| formula | symmetry | system | theory | ionization potential [eV] |
|---|---|---|---|---|
| ZnGa₄O₇ | C2/c | (111) face, from the bulk band edges | ML-r2SCAN | 7.45 |
| GaZrO₃ | C2/m | (40-1) face, from the bulk band edges | ML-HSE06 | 6.72 |
| Hf₃Ta₂TiO₁₃ | C2/m | (111) face, from the bulk band edges | ML-HSE06 | 8.23 |
| Ba₂Ti₃O₈ | C2/m | (201) face, from the bulk band edges | ML-HSE06 | 6.52 |
| C₂₆H₂₂N₄O₆ | P-1 | (31-2) face, from the bulk band edges | ML-HSE06 | 6.05 |
| Mg₄As₆N₁₂S | I-43m | (100) face, from the bulk band edges | ML-r2SCAN | 6.36 |
| Mo2O5 | P-1 | (001) surface, from the bulk band edges | ML-HSE06 | 6.78 |
| BiMg₂Sc₃S₈ | R-3m | (10-11) face, from the bulk band edges | ML-r2SCAN | 5.29 |
| CuGa₂Si₂N₅ | Pbcn | (111) face, from the bulk band edges | ML-r2SCAN | 4.94 |
| LiAlSnS₄ | Imma | (031) face, from the bulk band edges | ML-r2SCAN | 6.56 |
| MnFeZr₂O₅N | P31m | (2-1-12) face, from the bulk band edges | ML-HSE06 | 5.10 |
| NaUI₄Cl₂ | C2 | (20-1) face, from the bulk band edges | ML-r2SCAN+rVV10 | 6.70 |
| trirutile Bi₂MgO₆ | - | (201) face, from the bulk band edges | ML-r2SCAN | 7.20 |
| Co3V2O8 | Cmce | (100) surface, from the bulk band edges | ML-HSE06 | 7.95 |
| SrGe₇P₁₂ | R-3 | (02-21) face, from the bulk band edges | ML-r2SCAN | 5.01 |
| BaNb₆O₁₆ | Amm2 | (113) face, from the bulk band edges | ML-r2SCAN | 6.47 |